# A fitted model's guesses for possibly hypothetical materials (not first-principles results)

O7 Pb2 Zn3 (space group Cmc21) / ML-DD-r2SCANH with spin-orbit coupling / DD-r2SCANH minimum direct gap minus fundamental gap 0.003 eV
I6 Pb1 Sn1 (space group P-3m1) / ML-DD-r2SCANH with spin-orbit coupling / DD-r2SCANH minimum direct gap minus fundamental gap 0.033 eV
Be3 C3 K1 N9 Zr2 (space group P1) / ML-DD-r2SCANH with spin-orbit coupling / DD-r2SCANH minimum direct gap minus fundamental gap 0.114 eV
Au2 Nd4 O9 (space group Pbcn) / ML-DD-r2SCANH with spin-orbit coupling (remark: 4f levels left out) / DD-r2SCANH minimum direct gap minus fundamental gap 0.020 eV
Be1 Se4 Y2 (space group P1) / ML-DD-r2SCANH with spin-orbit coupling / DD-r2SCANH minimum direct gap minus fundamental gap 0.038 eV
As3 Li4 Mg1 Ni3 Sb1 (space group R-3m) / ML-DD-r2SCANH / DD-r2SCANH minimum direct gap minus fundamental gap 0.270 eV
O7 Si2 Sr3 (space group I4/mmm) / ML-DD-r2SCANH with spin-orbit coupling / DD-r2SCANH minimum direct gap minus fundamental gap 0.417 eV
Lu1 Mg1 O2 (space group P63/mmc) / ML-DD-r2SCANH with spin-orbit coupling / DD-r2SCANH minimum direct gap minus fundamental gap 0.194 eV
Na1 O3 P1 (space group C2/m) / ML-DD-r2SCANH / DD-r2SCANH minimum direct gap minus fundamental gap 0.086 eV
O8 S1 Te3 (space group P-1) / ML-DD-r2SCANH with spin-orbit coupling / DD-r2SCANH minimum direct gap minus fundamental gap 0.071 eV
Al1 O4 V1 (space group Pc) / ML-DD-r2SCANH with spin-orbit coupling / DD-r2SCANH minimum direct gap minus fundamental gap 0.033 eV
BaNd2ZnS5 (space group I4/mcm) / ML-DD-r2SCANH with spin-orbit coupling (remark: 4f levels left out) / DD-r2SCANH minimum direct gap minus fundamental gap 0.017 eV
S16 Sb4 Si5 (space group P42/mcm) / ML-DD-r2SCANH with spin-orbit coupling / DD-r2SCANH minimum direct gap minus fundamental gap 0.040 eV
ordered MgTe0.5S0.5 (space group Cm) / ML-DD-r2SCANH with spin-orbit coupling / DD-r2SCANH minimum direct gap minus fundamental gap 0.000 eV
Y2MgSe4 spinel / ML-DD-r2SCANH with spin-orbit coupling / DD-r2SCANH minimum direct gap minus fundamental gap 0.000 eV
Cd2TeS (space group P-4m2) / ML-DD-r2SCANH with spin-orbit coupling / DD-r2SCANH minimum direct gap minus fundamental gap 0.001 eV